Estimates, from a fitted model

Columns: ML-estimated band gap energy [eV]; ML-estimated bulk modulus B [GPa]; ML-estimated Debye θ [K]; ML-estimated average volume per atom [Å³]; ML-estimated thermal conductivity [W/(m K)]
Sr4InSbO8: 3.9 117 412 14.57 1.8
Sb2S1.54O1.46: 2.2 27.8 232 20.4 1.6
Cs3Tl2I9: 1.7 10.2 91.4 46.2 0.30
Sc2Sn2O7: 4.7 206 600 11.59 3.3
Rb2Zn3GeN4: 2.1 90 377 15.01 3.5
KPb2Br5 (I4/mcm, no. 140): 3.5 15.8 124 31.5 0.39
Ag2CoGeSe4: 1.2 49.9 188 23.8 0.52
Cu5GeO4: 2.0 89 263 12.45 2.1
NaMg4P3: 2.0 48.6 433 21.5 4.3
Ti6Ni3As8O29: 2.4 79 436 12.55 1.8
PrTaO4: 4.4 156 404 13.37 2.5
Tl3Rh2S12: 1.5 32.0 211 22.6 1.8
CoFe0.7Cr1.3O4: 1.8 179 545 10.28 6.9
Zn0.92Mn0.08In2Se4 (I-42m, no. 121): 1.8 38.2 207 26.9 2.6
Sc4Ti0.6Zr0.4Se4O4: 0.54 89 354 17.42 2.0
Cs2KVCl6: 2.5 18.3 171 30.0 0.78
AlSb0.17As0.83: 1.8 71 367 23.7 21
Pm-3m Sr3N0.92O0.06As0.06Sb0.94: 1.1 52 294 27.6 1.7
Na2B3PO8: 7.2 61 574 10.58 2.8
Ga4GeSe7: 2.5 37.0 231 25.2 1.3
Ca3Cl2Cu2S4: 2.1 50 298 20.7 1.6
MgGa2Te4: 1.8 30.4 194 31.2 2.1
AlTeSn: 1.2 29.1 190 30.7 9
BaZrO0.3Se2.7: 1.3 64 233 26.4 0.79